Surrogate-model predictions for known or invented materials (not simulated directly):

ML-r2SCAN+rVV10 run on amorphous GeTeSe (atomic ratio Ge:Te:Se = 16:38:46) (remark: a learned potential made the glass) finished: energy of formation from the elements = -0.03 eV atom⁻¹
ML-r2SCAN+U run on BaCuO2(O2) in P-1 finished: enthalpy of formation = -1.30 eV atom⁻¹
ML-r2SCAN+rVV10 run on amorphous Sn–Zr–Zn–Si–O (17 at.% Sn, 10.6 at.% Zr, 6.4 at.% Zn, 1.4 at.% Si and 64.5 at.% O) (remark: a learned potential made the glass) finished: energy of formation from the elements = -2.37 eV atom⁻¹
ML-r2SCAN run on CaTi15Hg9Rh5 in #166 finished: ρ(300 K) = 104 μΩ·cm
ML-r2SCAN+rVV10 run on Cd (0001)/anti-rutile-structured Ti2N (101) (remark: this method failed a lab check) finished: interfacial work of separation = 2.17 J/m2
ML-r2SCAN run on LiVS2 in #122 finished: enthalpy of formation = -1.25 eV atom⁻¹
an ML model of a dielectric-dependent hybrid with spin–orbit coupling run on PbHfO3/BiGaO3 heterostructure, pseudomorphic on LaScO3(001) (remark: this method failed a lab check) finished: conduction band step from PbHfO3 to BiGaO3 = -0.39 eV
ML-HSE06 run on AlInGa2S6 in P2 finished: high-frequency dielectric constant ε_∞ = 5.18
ML-r2SCAN+rVV10 with HSE06 band edges run on Cu3NbSe4 (100) grown on RbNdO2 (10-14) (remark: 4f levels left out) finished: valence band step from RbNdO2 to Cu3NbSe4 = 0.39 eV
ML-r2SCAN with HSE06 band edges run on Ag2ZnPbS4 in #31, Tl_Pb (remark: further charges may be stable) finished: E(0/-) - E_VBM = 0.15 eV
ML-r2SCAN with hybrid band edges run on a-AlGaO3 on top of Si (remark: a learned potential made the glass; this method failed a lab check) finished: conduction band offset (CBO, barrier for electrons) = 0.25 eV
ML-r2SCAN run on Ni2MnSe3 in #164 finished: rigidity modulus = 38.6 GPa